Estimates, from a fitted model

# ML-estimated average volume per atom [Å³ per atom]; ML-estimated compression modulus [gigapascals]; ML-estimated enthalpy of formation ΔH_f [eV/atom]
K4CuW3O12, 14.37, 68, -2.20
Na3BrN2O6, 14.97, 22.6, -1.03
H2Si3GeS9, 21.8, 18.4, -0.64
HgAlBTe4, 28.3, 36.6, -0.22
BaMg4Pd2 (P42/mnm), 23.0, 47.0, -0.48
CSbBr, 28.6, 12.7, 0.47
Ge0.85Sb0.15 (Fd-3m, No. 227), 24.0, 61, 0.06
Mo2TiS4, 16.92, 107, -1.06
Yb3GePt, 24.6, 65, -0.94
CsCuC2N4HS2, 17.83, 15.5, -0.02
BiMgSb3O10, 12.01, 145, -1.76
Mg2As2H4S9, 19.86, 17.7, -0.50
CuZrHfN, 14.69, 169, -1.08
LaSi2Ru2.95Fe0.05 (P6/mmm, No. 191), 16.54, 167, -0.69
Lu3Cd5O9Cl (Cm, No. 8), 14.45, 122, -2.36
HfH7C3ClSe (P2_1/c, No. 14), 12.25, 13.7, -0.38
ZrNi5B2O10 (Pnma), 9.73, 174, -2.06
Pr3SiO2N3, 14.54, 132, -2.40
Y2ZnH4C4I2O6, 15.62, 27.6, -1.46
Ga3SrTe3AsS5, 26.5, 31.8, -0.81
RuCs2, 50.4, 8.7, 0.24
K2SCl5O, 25.9, 11.7, -1.35
GdAl3(TmO3)4, 11.67, 182, -3.81
TaAsRh2, 14.59, 215, -0.62
Li3NaO2, 9.50, 70, -1.91
BiSnBO4, 13.75, 64, -1.90
CuSb2H4O9, 9.99, 64, -1.28
CdF10O12, 14.25, 10.2, -0.44
Co2FeF6, 11.83, 99, -2.39
BiCr2CsO8, 17.13, 34.1, -1.72
V2Zn2NaHS8, 21.6, 25.1, -0.83
Sn0.2646Ba1.4994H2.529F, 17.51, 33.6, -1.53